Estimated by a model fitted to DFT

With estimated r2SCAN+rVV10, we obtain for Fm-3m Co2MnGa (110) on top of I-42d CuGaSe2 (110) (remark: this method failed a lab check: work of separation) a separation work of 1.71 J m⁻².
Calculations on Pmc21 ScAlN2(010) [wurtzite (10-10)] on Fm-3m LiCl(100) with estimated r2SCAN+rVV10 yield a separation work of 0.91 J m⁻².
With estimated r2SCAN+rVV10, we obtain for P42/mnm RuO2(100) on Fd-3m LiZn(110) a separation work of 3.01 J m⁻².
Calculations on P-6m2 WC (10-10) on top of C2/m TiO (201) with estimated r2SCAN+rVV10 yield a separation work of 4.22 J m⁻².